ML-r²SCAN predicts that PdTe on AlN(000-1) has a specific interface energy γ_i of 1.9 J/m^2.
ML-r²SCAN gives Pt2Si on a CdSe(000-1) substrate a specific interface energy γ_i of 1.1 J/m^2.
ML-r²SCAN predicts that CoAl on a H-terminated diamond(001) substrate has a specific interface energy γ_i of 2.3 J/m^2.
ML-r²SCAN predicts that Pt3In on Ge(111) has a specific interface energy γ_i of -0.3 J/m^2.
ML-r²SCAN predicts that PtBi2 on an AlN(000-1) substrate has a specific interface energy γ_i of 2.3 J/m^2.
ML-r²SCAN predicts that ScAl3 on a Si(111) substrate, with Pt segregation has a specific interface energy γ_i of 0.1 J/m^2.
ML-r²SCAN gives TaGe2 on a ZnO(10-10) substrate a specific interface energy γ_i of 1.2 J/m^2.
ML-r²SCAN gives α-FeSi2 on Ga2AsP(110) a specific interface energy γ_i of 1.7 J/m^2.
ML-r²SCAN predicts that RhGa on a ZnSe(110) substrate has a specific interface energy γ_i of 1.2 J/m^2.
ML-r²SCAN predicts that Mo2C on a SiGe(001) substrate has a specific interface energy γ_i of 1.5 J/m^2.
ML-r²SCAN predicts that TiSb2 on GaSb(110) has a specific interface energy γ_i of 0.9 J/m^2.
ML-r²SCAN gives AuGa on a Ge(001) substrate a specific interface energy γ_i of 0.7 J/m^2.
ML-r²SCAN gives Pt3Si on a Cd2SeTe(110) substrate a specific interface energy γ_i of 0.8 J/m^2.
ML-r²SCAN gives Zr3Cu4Si2 on InGaP2(110) a specific interface energy γ_i of 0.1 J/m^2.
ML-r²SCAN predicts that YRh5 on InGaP2(110) has a specific interface energy γ_i of -1.4 J/m^2.
ML-r²SCAN predicts that ScZn on a GaSb(110) substrate has a specific interface energy γ_i of -0.2 J/m^2.